* Ta(111)/single-layer HfS2 contact: ML-r2SCAN+rVV10 rigid work of separation 2.43 J/m²
* BiAs3O9 (space group No. 11), paired Bi-on-As and As-on-Bi antisites, charge: 0: ML-DFT-r2SCAN defect formation energy E_form of a closely spaced antisite pair 2.99 eV